Estimated by a model fitted to DFT

ZrH2(101) [I4/mmm]/RbI(100) [Fm-3m] interface by ML-r2SCAN+rVV10 (remark: this method failed a lab check: work of separation) => work of separation 0.3 J/m²
Pbcn W2C(010) on Pm-3m SrMnO3(111) by ML-r2SCAN+rVV10 (remark: this method failed a lab check: work of separation) => work of separation 3.5 J/m²